Calculated results with some random noise added

| compound | space group | case | functional | pair binding energy for As_N[0] + Gaᵢ[+1] ⇌ (As_N-Gaᵢ)[+1] (isolated defects minus complex) [eV] |
|---|---|---|---|---|
| wurtzite GaN | P6₃mc | pair made of As on the N site and the Ga self-interstitial | approximate HSE | 0.72 |